Estimated by a model fitted to DFT

Calculations on a pair made of a lithium substitutional on hafnium and an yttrium substitutional on hafnium in HfO2 (hafnium oxide) [Pca21, No. 29] with ML-HSE06 (remark: shallow levels aren't counted) yield a donor ionization energy (+1/0) of 5.44 eV.